Compound & Space group & Method & Estimated band gap with spin-orbit coupling [eV] \\
\hline
KNaSc2Cl8 & P2/m & ML-r2SCAN+rVV10 & 3.63 \\